Machine-learning estimates for possibly hypothetical materials (not simulated directly):

ML-r2SCAN run on HfMnO6Te [P-3m1] finished: energy difference from the first conduction band to the next with the same spin = 0.71 eV